Calculated results with some random noise added

2H-MoS2 (P63/mmc), nearest-neighbour pair of a vacancy left by a missing S atom and the S vacancy by approximate HSE06 => binding energy of the pair in charge state -1 0.15 eV
diamond cubic Si (Fd-3m), Se on the Si sublattice next to one In atom in place of a host Si atom by approximate HSE06 => equilibrium binding energy at the valence band's top 1.83 eV
monoclinic ZrO2, Sc atom occupying a Zr site next to an extra, interstitial H atom by approximate HSE06 => complex binding energy for total charge 0 0.82 eV
hexagonal La2O3 (P-3m1), complex of a N_O substitution and substitutional N on the O sublattice by approximate HSE06 (remark: the host may rearrange around N_O(+2); the host may rearrange around N_O(+1); a level of N_O–N_O may be missing) => binding energy for N_O(+1) + N_O(+2) → N_O–N_O(+3) 3.83 eV
rutile GeO2 (P42/mnm), nearest-neighbor pair of a H_i interstitial and a N atom occupying an O site by approximate HSE06 => pair binding energy (N_O(-1) + H_i(+1) → N_O–H_i(0)) 2.11 eV
α-quartz SiO2, 1NN complex of a single As atom replacing Si with a single Ga atom replacing Si by approximate HSE06 => binding energy (positive if they attract) (As_Si(-1) + Ga_Si(-1) → As_Si–Ga_Si(-2)) -0.89 eV
alpha-Al2O3, nearest-neighbor pair of titanium at an aluminum site and substitutional carbon on the oxygen sublattice by approximate HSE06 (remark: C_O–Ti_Al(-3) has rearranged away from the named sites) => binding energy (positive if they attract) (C_O(-2) + Ti_Al(-1) → C_O–Ti_Al(-3)) -1.16 eV
bixbyite In2O3 (Ia-3), vacant In site and Zn substituting for In on neighbouring sites by approximate HSE06 (remark: the host may rearrange around Zn_In–v_In(+2); the host may rearrange around Zn_In(+1); v_In(+2) can rearrange into a lower defect; the host may rearrange around v_In(+2)) => pair binding energy for a Fermi level at the host's own trapped hole's level 0.54 eV
C (Fd-3m), nearest-neighbor pair of a P_C substitution and Ge in place of one C atom by approximate HSE06 => complex binding energy with E_F at mid-gap -2.11 eV
wurtzite GaN (P63mc), substitutional Si on the Ga sublattice next to substitutional Sn on the Ga sublattice by approximate HSE06 => complex binding energy for total charge +2 -0.33 eV
zinc-blende CdTe, P-on-Te substitution adjacent to a vacancy left by a missing Cd atom by approximate HSE06 (remark: the host may rearrange around P_Te–v_Cd(-1); P_Te–v_Cd can rearrange into a lower defect) => binding energy (positive if they attract) (Fermi level at mid-gap) -0.15 eV
4H-SiC, nearest-neighbor pair of P substituting for Si and Al replacing a Si atom by approximate HSE06 => binding energy of the neutral pair 3.31 eV
h-BN, C in place of one B atom next to C replacing a B atom by approximate HSE06 => fixed-charge binding energy (q = 0) -0.02 eV
zinc-blende SiGe, B_Si substitution next to an extra, interstitial hydrogen atom, an ordered alloy by approximate HSE06 (remark: B_Si–H_i(0) can rearrange into a lower defect; B_Si(-1) can rearrange into a lower defect) => neutral-state association energy 1.57 eV
rhombohedral LaAlO3 (R-3c), Si_Al-V_O complex by approximate HSE06 => neutral complex dissociation energy -0.33 eV
polar orthorhombic HfO2, substitutional Sr on the Hf site directly beside one N atom in place of a host O atom by approximate HSE06 => binding energy with the Fermi level at mid-gap -1.14 eV
zinc-blende GaAs, nearest-neighbor pair of Si on the Ga site and As substituting for Ga by approximate HSE06 => binding energy associated with As_Ga(+2) + Si_Ga(+1) → As_Ga–Si_Ga(+3) -0.47 eV
wurtzite AlN (P63mc), Al monovacancy and a single Si atom replacing Al on neighbouring sites by approximate HSE06 (remark: v_Al can rearrange into a lower defect) => association energy for Si_Al(+1) + v_Al(+1) → Si_Al–v_Al(+2) -0.49 eV
β-Ga2O3, C_O-Zr_Ga pair by approximate HSE06 => binding energy with pair and constituents neutral 0.59 eV
cubic Y2O3, Al substituting for Y next to an Al atom occupying an Y site by approximate HSE06 => binding energy (positive if they attract) (Al_Y(0) + Al_Y(+1) → Al_Y–Al_Y(+1)) 0.23 eV
zinc-blende GaSb, gallium at an antimony site paired with a Si_Sb substitution by approximate HSE06 => binding energy at E_F = mid-gap -0.59 eV
wurtzite ZnO, N_O-Si_Zn complex by approximate HSE06 => pair binding energy (N_O(-1) + Si_Zn(+2) → N_O–Si_Zn(+1)) 2.14 eV
Hf0.5Zr0.5O2 in hafnia's polar orthorhombic form, with Hf and Zr in alternate (001) planes, Mg_Hf-N_O complex by approximate HSE06 => binding energy with the Fermi level at the conduction band's bottom -0.97 eV
β-Si3N4, 1NN complex of Mg substituting for Si with a single O interstitial by approximate HSE06 (remark: the host may rearrange around Mg_Si–O_i(-4); Mg_Si–O_i(-4) may not be converged; Mg_Si–O_i can rearrange into a lower defect; the host may rearrange around O_i(-2)) => pair binding energy at total charge -4 -1.46 eV
rutile (TiO2), one Al atom in place of a host Ti atom and the V_O defect on neighbouring sites by approximate HSE06 (remark: sensitive to the host's soft mode) => association energy for Al_Ti(-1) + v_O(+1) → Al_Ti–v_O(0) 0.13 eV
hafnon, HfSiO4, Al on Si's site next to F on O's site by approximate HSE06 => stabilization energy of the pair in Al_Si(0) + F_O(+1) → Al_Si–F_O(+1) 0.62 eV